* CaAg2SnS4 in I-42m: ML-r²SCAN polaron binding energy for electrons 20 meV